amorphous 35.1La2O3-64.9SiO2 (mol%) was studied in ML-r²SCAN+rVV10 (remark: a learned potential made the glass), where its Young's modulus equals 77 GPa.

MgSe2 (110) grown on InSb (110) was studied in ML-r²SCAN+rVV10 (remark: this method failed a lab check), where its work of separation equals 0.70 J/m².

orthorhombic NaLaSi(CN2)4 (#18) was studied in ML-r2SCAN, where its mean electron effective mass equals 4.3 m_e.

Within an ML model of the study of adsorption in HSE06 (starting from r²SCAN+rVV10's structures), the (114) surface of orthorhombic HfRu7O16 (#71) is found to have an adsorption energy of O by HSE06 of 1.57 eV.

tetragonal Na2LaPuO6 (#91) was studied in ML-r²SCAN+U (remark: without LO-TO splitting), where its highest zone-center phonon frequency equals 730 cm-1.

monoclinic Sr2LuV2InO10 (#10) was studied in ML-r2SCAN, where its electronic permittivity by r2SCAN equals 3.71.

Within ML-r2SCAN, orthorhombic ScAlSiO5 (#33) (T/K = 300) is found to have an isotopically pure lattice thermal conductivity of 7.3 W/(m K).

amorphous 92.3In2O3·7.7TiO2 was studied in ML-r²SCAN+rVV10 (remark: a learned potential made the glass), where its formation energy equals -1.85 eV/atom.

Within ML-HSE06, amorphous 62Al2O3·38Sc2O3 (remark: a learned potential made the glass) is found to have a predicted gap with tail states of 5.29 eV.

Within ML-r²SCAN with HSE06's shift, amorphous Si56Al44 oxynitride with 62% N (remark: a learned potential made the glass; this method failed a lab check) is found to have a predicted Tauc gap of 4.86 eV.

Within ML-r²SCAN+rVV10, BL FrHg5Cl11 (remark: this method failed a lab check) is found to have a work of separation of 0.378 J/m².

monoclinic Mg5Ga12Bi13O45 (#6) was studied in ML-r2SCAN, where its predicted band gap equals 0.04 eV.